According to ML-r2SCAN, the (01-1) surface of C8H16CuN6O7 (P-1) has an adsorption energy of CO by r2SCAN of -0.3 eV.